At the ML-r2SCAN with HSE06 band edges level, Si(B) in NaBO2 [I-42d] (growth conditions giving the lowest defect formation energy) (remark: further charges may be stable) shows a formation energy ΔE_f with the Fermi level at the center of the bandgap of 1.23 eV.

At the ML-r2SCAN with HSE06 band edges level, In on Zn's site in Zn2WO4 [C2/c] (in the growth that favours it most) (remark: further charges may be stable) shows a formation energy ΔE_f with the Fermi level at the center of the bandgap of 1.09 eV.

According to an ML model of the study of a defect (r2SCAN, against HSE06's band edges, with one trapped carrier's self-interaction removed), Li(Zn) in Zn2GaPN4 [I-4] (remark: further charges may be stable) has a ΔE_f of the defect at midgap under optimal growth conditions for its formation of 0.74 eV.

At the ML model of the study of a defect (r2SCAN+rVV10, against HSE06's band edges) level, F(O) in Sr2In2O5 [Ima2] (remark: further charges may be stable) shows a ΔE_f of the defect at midgap under optimal growth conditions for its formation of -0.14 eV.

According to ML-r2SCAN with HSE06 band edges, N(S) in CaAl2Se2S2 [Ama2] (growth conditions giving the lowest defect formation energy) (remark: further charges may be stable) has a formation energy ΔE_f with the Fermi level at the center of the bandgap of 1.64 eV.

At the ML model of the study of a defect (r2SCAN+rVV10, against HSE06's band edges) level, Na on Sn's site in SnO [Pmn21] (remark: further charges may be stable) shows a ΔE_f of the defect at midgap under optimal growth conditions for its formation of 0.71 eV.

At the ML model of the study of a defect (r2SCAN, against HSE06's band edges) level, interstitial Zn in Sc2Se2S [C2/m] (remark: further charges may be stable) shows a ΔE_f of the defect at midgap under optimal growth conditions for its formation of -0.19 eV.

According to ML-r2SCAN with HSE06 band edges, N(O) in BaY2Si2O7F2 [P-1] (growth conditions giving the lowest defect formation energy) (remark: further charges may be stable) has a formation energy ΔE_f with the Fermi level at the center of the bandgap of 1.13 eV.

At the ML-r2SCAN+rVV10 with HSE06 band edges level, Sn(Mg) in MgHg3Te4 [P-43m] (growth conditions giving the lowest defect formation energy) (remark: further charges may be stable) shows a formation energy ΔE_f with the Fermi level at the center of the bandgap of 0.21 eV.

According to ML-r2SCAN+rVV10 with HSE06 band edges, Ga(i) in Gd2InGa9Se4O8 [R3] (growth conditions giving the lowest defect formation energy) (remark: further charges may be stable) has a formation energy ΔE_f with the Fermi level at the center of the bandgap of 1.53 eV.

According to ML-r2SCAN with HSE06 band edges, N(Se) in HgGa4P4Se [R3m] (growth conditions giving the lowest defect formation energy) (remark: further charges may be stable) has a formation energy ΔE_f with the Fermi level at the center of the bandgap of 2.50 eV.

According to ML-r2SCAN+rVV10 with HSE06 band edges, Si(V) in Ag3VO4 [Pmn21] (growth conditions giving the lowest defect formation energy) (remark: further charges may be stable) has a formation energy ΔE_f with the Fermi level at the center of the bandgap of 0.81 eV.

According to ML-r2SCAN with HSE06 band edges, Cl(i) in c-BN (growth conditions giving the lowest defect formation energy) (remark: further charges may be stable) has a formation energy ΔE_f with the Fermi level at the center of the bandgap of 8.67 eV.

According to ML-r2SCAN with HSE06 band edges, Pb(Bi) in Bi2In4S9 [P-3c1] (growth conditions giving the lowest defect formation energy) (remark: further charges may be stable) has a formation energy ΔE_f with the Fermi level at the center of the bandgap of 0.16 eV.

At the ML model of the study of a defect (r2SCAN, against HSE06's band edges) level, Li(Mg) in chalcopyrite MgGeAs2 (remark: further charges may be stable) shows a ΔE_f of the defect at midgap under optimal growth conditions for its formation of 0.43 eV.

At the ML-r2SCAN with HSE06 band edges level, V(Se) in In2TeSe6 [P321] (growth conditions giving the lowest defect formation energy) (remark: further charges may be stable) shows a formation energy ΔE_f with the Fermi level at the center of the bandgap of 0.82 eV.